Surrogate-model predictions

## Pt2Ge3(201)/Li(100) interface
ML-r2SCAN+rVV10 results
ideal work of separation: 2.23 J/m2

## AgMg(110)/Zr-terminated Zr2SnC(0001)
ML-r2SCAN+rVV10 results
remark: this method has passed no lab check, and failed one on pairs that react
ideal work of separation: 2.72 J/m2

## CuAu(101)/MgWO4(010)
ML-r2SCAN+rVV10 results
remark: this method failed a lab check: a work of adhesion's change between two substrates
ideal work of separation: 0.64 J/m2

## NiAl(110)/ZrTe5(010) interface
ML-r2SCAN+rVV10 results
ideal work of separation: 0.7 J/m2

## Pm-3m HoHg(111) on Cmcm TaB(010)
ML-r2SCAN+rVV10 results
ideal work of separation: 3.51 J/m2

## PdSi(101)/TaC(100) interface
ML-r2SCAN+rVV10 results
ideal work of separation: 1.92 J/m2

## YbSi2(11-21)/SrMg2N2(10-11) interface
ML-r2SCAN+rVV10 results
remark: this method failed a lab check: work of separation
ideal work of separation: 0.99 J/m2

## P63/mmc Zn(0001) on Pnma BaCO3(100)
ML-r2SCAN+rVV10 results
remark: this method failed a lab check: work of separation
ideal work of separation: 0.47 J/m2